# Surrogate-model predictions for known or invented materials (not calculations)

ML-r²SCAN+rVV10 run on a-ZrBaOx (Zr:Ba = 66:34) (remark: a learned potential made the glass) finished: E = 82 GPa
ML-r²SCAN+rVV10 run on amorphous B45Zn40Al15 oxynitride with 40% N (remark: a learned potential made the glass) finished: E = 94 GPa
ML-r²SCAN+rVV10 run on a-HfSiBaOx (Hf:Si:Ba = 64:26:10) (remark: a learned potential made the glass) finished: E = 104 GPa
ML-r²SCAN+rVV10 run on Ga–Ge metallic glass (65 at.% Ga and 35 at.% Ge) (remark: a learned potential made the glass) finished: E = 76 GPa
ML-r²SCAN+rVV10 run on a-Ga–Sb–Se (27 at.% Ga, 50 at.% Sb and 23 at.% Se) (remark: a learned potential made the glass) finished: E = 40 GPa
ML-r²SCAN+rVV10 run on a-TeNbTiOx (Te:Nb:Ti = 72:16:12) (remark: a learned potential made the glass) finished: E = 54 GPa
ML-r²SCAN+rVV10 run on amorphous Ga11Se57Te32 (remark: a learned potential made the glass) finished: E = 19 GPa
ML-r²SCAN+rVV10 run on a-Hf-Y-O-N (cation ratio Hf:Y = 63:37, N/(N+O) = 0.15) (remark: a learned potential made the glass) finished: E = 135 GPa
ML-r²SCAN+rVV10 run on a-SiLiAlOx (Si:Li:Al = 62:24:14) (remark: a learned potential made the glass) finished: E = 71 GPa
ML-r²SCAN+rVV10 run on a-Sn–Te–S (23 at.% Sn, 59 at.% Te and 18 at.% S) (remark: a learned potential made the glass) finished: E = 22 GPa
ML-r²SCAN+rVV10 run on a-Ga–Sb–S (12 at.% Ga, 8 at.% Sb and 80 at.% S) (remark: a learned potential made the glass) finished: E = 17 GPa
ML-r²SCAN+rVV10 run on a-AlLaZrOx (Al:La:Zr = 57:23:20) (remark: a learned potential made the glass) finished: E = 117 GPa
ML-r²SCAN+rVV10 run on a-BiBaLaOx (Bi:Ba:La = 68:21:11) (remark: a learned potential made the glass) finished: E = 37 GPa
ML-r²SCAN+rVV10 run on a-Hf-Y-O-N (cation ratio Hf:Y = 82:18, N/(N+O) = 0.22) (remark: a learned potential made the glass) finished: E = 148 GPa
ML-r²SCAN+rVV10 run on amorphous hafnium titanium zirconium oxide (Hf0.91Ti0.05Zr0.04O2) (remark: a learned potential made the glass) finished: E = 150 GPa
ML-r²SCAN+rVV10 run on a-Ta–As–P (37 at.% Ta, 45 at.% As and 18 at.% P) (remark: a learned potential made the glass) finished: E = 99 GPa
ML-r²SCAN+rVV10 run on a-HfZrLaOx (Hf:Zr:La = 81:12:7) (remark: a learned potential made the glass) finished: E = 142 GPa
ML-r²SCAN+rVV10 run on a-AlTaNaOx (Al:Ta:Na = 77:21:2) (remark: a learned potential made the glass) finished: E = 141 GPa
ML-r²SCAN+rVV10 run on a-In–Si–Te–Se (14 at.% In, 18 at.% Si, 32 at.% Te and 36 at.% Se) (remark: a learned potential made the glass) finished: E = 18 GPa
ML-DFT-r2SCAN run on Zr–Y metallic glass (85 at.% Zr and 15 at.% Y) (remark: a learned potential made the glass; the modulus is about 15% above a fully relaxed glass's) finished: E = 57 GPa
ML-r²SCAN+rVV10 run on a-SiKZnOx (Si:K:Zn = 51:30:19) (remark: a learned potential made the glass) finished: E = 42 GPa
ML-r²SCAN+rVV10 run on a-Ti–Mg–Se (24 at.% Ti, 6 at.% Mg and 70 at.% Se) (remark: a learned potential made the glass) finished: E = 32 GPa
ML-DFT-r2SCAN run on amorphous Pt61B25Hf14 (remark: a learned potential made the glass; the modulus is about 15% above a fully relaxed glass's) finished: E = 129 GPa
ML-r²SCAN+rVV10 run on amorphous La54Mo36Al10 oxide (remark: a learned potential made the glass) finished: E = 67 GPa
ML-DFT-r2SCAN run on Ca–Hf–B metallic glass (58 at.% Ca, 4 at.% Hf and 38 at.% B) (remark: a learned potential made the glass; the modulus is about 15% above a fully relaxed glass's) finished: E = 27 GPa
ML-r²SCAN+rVV10 run on a-Si:H (44 at.% H, 1.831 g/cc) (remark: a learned potential made the glass) finished: E = 52 GPa
ML-DFT-r2SCAN run on amorphous Zr69Ni18N8Cu5 (remark: a learned potential made the glass; the modulus is about 15% above a fully relaxed glass's) finished: E = 84 GPa
ML-r²SCAN+rVV10 run on a-Zr-Al-Y-O-N (cation ratio Zr:Al:Y = 55:28:17, N/(N+O) = 0.23) (remark: a learned potential made the glass) finished: E = 140 GPa
ML-r²SCAN+rVV10 run on amorphous As15Ge10Se75 (remark: a learned potential made the glass) finished: E = 13 GPa
ML-r²SCAN+rVV10 run on a-Ge–Te–Se–S (21 at.% Ge, 18 at.% Te, 22 at.% Se and 39 at.% S) (remark: a learned potential made the glass) finished: E = 15 GPa
ML-r²SCAN+rVV10 run on a-HfGaBTiOx (Hf:Ga:B:Ti = 65:18:14:3) (remark: a learned potential made the glass) finished: E = 130 GPa
ML-r²SCAN+rVV10 run on amorphous Hf71Cu19Si10 oxide (remark: a learned potential made the glass) finished: E = 130 GPa